| Formula | Symmetry | Case | Functional | Median v_g (heat carriers) [km/s] |
|---|---|---|---|---|
| Sr2PuO4 | Pba2 | at 300 K | ML-r²SCAN | 2.44 |
| BaAgScS3 | Cmcm | temperature: 300 K | ML-r²SCAN | 2.19 |
| InCrF5 | C2/c | temperature: 300 K | ML-r²SCAN+U | 2.59 |
| SrAgYSe3 | P21/m | temperature: 300 K | ML-r²SCAN | 1.88 |
| NbSiO3 | C2/c | at 300 K | ML-r²SCAN+U | 3.82 |
| Nd2CrFeSe3O3 | P-1 | temperature: 300 K | ML-r²SCAN | 2.27 |
| Ag6TaNbSe8 | P-4m2 | temperature: 300 K | ML-r²SCAN+rVV10 | 1.35 |
| MgGa2Cl8 | C2/m | at 300 K | ML-r²SCAN+rVV10 | 1.72 |
| Mg2GaTaO6 | R3 | temperature: 300 K | ML-r²SCAN | 3.59 |
| Ba12Te3As2P4 | Pbcm | temperature: 300 K | ML-r²SCAN+rVV10 | 1.50 |
| Si4H4SeS3F4 | P-1 | temperature: 300 K | ML-r²SCAN | 1.96 |
| chromic anhydride (CrO3) | P-1 | temperature: 300 K | ML-r²SCAN | 2.34 |
| Y3Bi9Se2S18 | R-3 | temperature: 300 K | ML-r²SCAN+rVV10 | 1.49 |
| MgErF5 | Cccm | temperature: 300 K | ML-r²SCAN | 2.68 |
| Ca6Ge2Si | Immm | temperature: 300 K | ML-r²SCAN | 2.87 |
| Ca5ZnSn2PbS11 | P21/c | temperature: 300 K | ML-r²SCAN+rVV10 | 2.01 |
| Ba2NdFeO6 | P42/m | temperature: 300 K | ML-r²SCAN+U | 2.38 |
| AuBrF | Imma | temperature: 300 K | ML-r²SCAN+rVV10 | 1.65 |
| MgInSiN3 | P21 | at 300 K | ML-r²SCAN | 4.05 |
| SrMgZnS3 | Cmcm | temperature: 300 K | ML-r²SCAN | 2.50 |
| TlCu2TaS4 | P1 | temperature: 300 K | ML-r²SCAN+rVV10 | 1.30 |
| Na2CdTeS | Ima2 | temperature: 300 K | ML-r²SCAN+rVV10 | 1.62 |
| Ca2CeO4 | Pbam | temperature: 300 K | ML-r²SCAN | 3.22 |
| C14H8F6N2 | P21/c | temperature: 300 K | ML-r²SCAN | 2.09 |